# Properties predicted by machine learning for real and hypothetical materials (not simulated directly)

Mn5 O16 Ti3 (Cm, #8)
functional: ML-r2SCAN+U shifted to the HSE06 gap
optical birefringence (λ → ∞): 0.158

Ce1 N4 Na2 Np1 (P2/m, #10)
functional: ML-r2SCAN shifted to the HSE06 gap
optical birefringence (λ → ∞): 0.62

ZnCoC(PO4)3 (R3c)
functional: ML-r2SCAN+U shifted to the HSE06 gap
optical birefringence (λ → ∞): 0.042

F8 Ni1 Rb2 Sn1 (P2/m, #10)
functional: ML-r2SCAN+U shifted to the HSE06 gap
optical birefringence (λ → ∞): 0.0219

Li20HN17O6 (P-1)
functional: ML-r2SCAN+rVV10 shifted to the HSE06 gap
optical birefringence (λ → ∞): 0.34

Fe1 P2 Rb1 Se7 (P2<sub>1</sub>/c, #14)
functional: ML-r2SCAN+U shifted to the HSE06 gap
optical birefringence (λ → ∞): 0.199

KPaO2Te (P4mm)
functional: ML-r2SCAN shifted to the HSE06 gap + SOC
optical birefringence (λ → ∞): 0.39

K4 O16 S2 Th1 W2 (P1, #1)
functional: ML-r2SCAN shifted to the HSE06 gap
optical birefringence (λ → ∞): 0.034

F8 K1 Li2 Ti1 (P-1, #2)
functional: ML-r2SCAN shifted to the HSE06 gap
optical birefringence (λ → ∞): 0.128

La1 Mn1 O6 Ru1 Sn1 (Pc, #7)
functional: ML-r2SCAN+U shifted to the HSE06 gap
optical birefringence (λ → ∞): 0.108

Ca3Bi2 (P-3m1)
functional: ML-r2SCAN+rVV10 shifted to the HSE06 gap
optical birefringence (λ → ∞): 0.089

CdPuV2O8 (C2/m)
functional: ML-r2SCAN shifted to the HSE06 gap
optical birefringence (λ → ∞): 0.113